Crystal & Symmetry & Theory & Estimated energy band gap [eV] \\
\hline
monoclinic Fr$_2$LiGdBr$_6$ (francium lithium gadolinium bromide) & Cm & ML-r2SCAN+rVV10 & 3.31 \\
orthorhombic Ge$_{11}$Pd$_4$Al$_9$ & Cmmm & ML-r²SCAN & 0.00 \\
triclinic intermetallic Ni$_4$Pd$_7$Pt & P$\bar{1}$ & ML-r²SCAN & 0.00 \\
orthorhombic intermetallic BaIrTl$_4$ & Pmma & ML-r²SCAN & 0.00 \\
rhombohedral intermetallic La$_3$Mg$_7$Ag$_2$ & R$\bar{3}$m & ML-r²SCAN & 0.00 \\
RhPt3Au4 & P4/mmm & ML-r²SCAN & 0.00 \\
tetragonal V$_3$N$_2$Te & P4/nbm & ML-r2SCAN+rVV10 & 0.00 \\
hexagonal Mn$_8$Sc$_8$P$_8$Se$_3$S$_3$ & P6$_3$mc & ML-r²SCAN & 0.00 \\